- Gd₃Bi₁₃PbO₂₆ (P2): ML-r2SCAN estimated logarithmic volume derivative of the minimum direct bandgap 1.3 eV
- Tl₅V₃As₂O₁₈ (P2₁): ML-r2SCAN+U lattice vibrational free energy at 600 K -90 meV atom⁻¹
- K₂LiInBi₂ (Ibam): ML-r2SCAN+rVV10 DOS effective mass md* of the conduction band 0.6 m₀